Crystal  Space group  Method  Result
Rh12TiRu3  P4/mmm  ML-r2SCAN  ωp 5.98 eV
Mn2Sn  P63/mmc  ML-r2SCAN  ωp 2.88 eV
La4PtZn3  Pmmm  ML-r2SCAN  ωp 3.68 eV
Al2Zn15Y2  R-3m  ML-r2SCAN  ωp 4.32 eV
Ag3SrSe2O  R-3  ML-r2SCAN  ωp 2.02 eV
Co11Ca6Ge2P6C3  C2/m  ML-r2SCAN  ωp 2.04 eV
Pt16Ti14Zr2LaSr7  I4/mmm  ML-r2SCAN  ωp 2.47 eV
Fe9Sn4Pd2Pt6Rh  P321  ML-r2SCAN  ωp 4.12 eV
In3RhMg2  P6_3/mmc  ML-r2SCAN  ωp 5.00 eV
Sc4Pd2Zn  R-3m  ML-r2SCAN  ωp 3.16 eV
LaMgZn17  R3m  ML-r2SCAN  ωp 4.20 eV
RhCr3Te8  R-3m  ML-r²SCAN+rVV10  ωp 3.01 eV
Ni2Ir3Si  P4/ncc  ML-r2SCAN  ωp 3.79 eV
BeCuZn2  Pmmn  ML-r2SCAN  ωp 7.44 eV
ZnCu4Zr  C2/m  ML-r2SCAN  ωp 4.34 eV
ordered Hg0.8Cd0.2Te  P4/mmm  ML-r²SCAN+rVV10  ωp 2.02 eV
AlSi3  P6/mmm  ML-r2SCAN  ωp 7.49 eV
SnNi3La3  P6_3/m  ML-r2SCAN  ωp 2.18 eV
Rh6Cd4K21C5Se14  P-3m1  ML-r²SCAN, from the Fermi surface  average Drude plasma frequency 0.71 eV
Ga2Ru2CaB  P4/mmm  ML-r2SCAN  ωp 3.82 eV
LiRuAlSi  F-43m  ML-r2SCAN  ωp 6.77 eV
La6Fe2Au  Immm  ML-r2SCAN  ωp 1.84 eV
Ti4Fe2Ni3Ir21  P2/c  ML-r2SCAN  ωp 2.94 eV
Ga6Te15Pd4Pt2  P2  ML-r2SCAN  intraband plasma energy at the r2SCAN level 1.32 eV